Output of a DFT surrogate for real and hypothetical materials (not first-principles results):

With ML-r²SCAN+rVV10 with HSE06 band edges, we obtain for Ce(001) in contact with Nb2O5(100) a Schottky barrier height for electrons of 0.31 eV.

Calculations on a neutral O vacancy in HfCu6Sn5O21 [Pnma] (O-rich) with ML-r²SCAN yield a ΔE_f of 1.00 eV.

Calculations on the (121) facet of ZnY6Si2 [Immm, no. 71] with ML-r²SCAN yield a surface energy γ of 1.18 J/m^2.

With an ML model of a dielectric-dependent hybrid + spin-orbit coupling, we obtain for the junction between Ca0.5Pb0.5HfO3 and PbTiO3, pseudomorphic on LaInO3(001) (remark: this method failed a lab check) a band offset CBM(PbTiO3) − CBM(Ca0.5Pb0.5HfO3) of -2.06 eV.

Calculations on an amorphous SiO2–HfO2 dielectric stack incorporating a layer of Dy–Ti–O with cation fractions of 50% Dy and 50% Ti with ML-r²SCAN (remark: a learned potential made the glass; this method failed a lab check; the HfO2 is largely crystalline) yield a Vth change of -0.193 V.

Calculations on Ag(111) on CaTiO3(100) (orthorhombic perovskite structure) with ML-r²SCAN+rVV10 with HSE06 band edges yield a Schottky barrier height for electrons of 0.29 eV.

With ML-r²SCAN, we obtain for the (10-11) facet of Al2Ni9Fe [P-3m1, no. 164] a work function Φ of 4.45 eV.

With ML-r²SCAN, we obtain for the (0001) facet of SrRa2N2 [P-3m1, no. 164] an energy of hydrogen adsorption with the regularized-restored SCAN (r²SCAN) functional of -0.71 eV.

With ML-r²SCAN, we obtain for Mo in the Rh matrix (T = 450 K) a Gibbs free energy of grain boundary segregation of -0.17 eV.

Calculations on the (21-30) facet of VBa [P63/mmc, no. 194] with ML-r²SCAN yield a work function Φ of 2.29 eV.

Calculations on SiO2-Ta2O5-MgO glass (molar ratio 63.7:25:11.2) with ML-r²SCAN (remark: a learned potential made the glass) yield an energy of formation of -2.93 eV per atom.

With ML-HSE06, we obtain for ScLiSiO4 [Cm, no. 8] (remark: without LO-TO splitting) a highest-frequency Γ mode without LO–TO splitting of 998 cm^-1.